Estimates, from a fitted model

For each compound: ML-estimated highest optical phonon frequency [cm⁻¹]; ML-estimated mean atomic volume [Å³]
ZnDyO3 (Pnma): 640, 12.1
Ho3Na6AsSe10: 240, 25
Cr7Mg3Sr2O20: 870, 12.5
LiBr0.07Cl0.93 (Fm-3m, No. 225): 230, 17.5
Sn5Te7: 140, 32
PdVTe4: 250, 25
W4O11 (P21/c): 1000, 13.2
AgCsSi2: 610, 36
Co3Ag2S4: 370, 16.4
Li0.04Na1.96IrO3 (C2/m, No. 12): 600, 11.4
Nb3C1.66N0.34: 720, 12.9
BiAgBe2O4: 890, 12.0
TiSiO4: 1000, 10.8
NiIn2Se4: 270, 25
Mg11C2N10 (P42/mnm): 1900, 12.5
Sn2P2O5: 1000, 16.4
CdVK3Si3O11: 1100, 14.6
V4InSe8: 320, 21
CsCrO2: 650, 17.7
Nb6YbNaO17: 910, 12.1
Ba11C2N10: 1600, 23
CrScC2: 810, 10.3
CoCaF5: 640, 14.1
CsCPO: 2000, 26